Compound	Symmetry	Method	Unscreened plasma frequency [eV]
La4Zr2Al19Au	Cmcm	ML-r²SCAN	2.75